Within ML-r²SCAN+rVV10, CuNiO4 in No. 8 is found to have a mean sound speed of 3.50 km/s.
Bi2NiIn6 in No. 189 was studied in ML-r²SCAN+rVV10, where its mean sound speed equals 1.28 km/s.
PdTe in No. 4 was studied in ML-r2SCAN, where its mean sound speed equals 1.85 km/s.
InNi4Ca in No. 216 was studied in ML-r2SCAN, where its mean sound speed equals 3.02 km/s.
Within ML-r2SCAN, Zr12AgLa3 in No. 123 is found to have a mean sound speed of 2.46 km/s.
Sc12B3Pt19Rh5 in P2/m was studied in ML-r2SCAN, where its mean sound speed equals 2.63 km/s.
Within ML-r²SCAN+rVV10, C9H11AuBr2O in No. 2 is found to have a mean sound speed of 1.51 km/s.
Within ML-r2SCAN, NiPdY2 in No. 123 is found to have a mean sound speed of 2.53 km/s.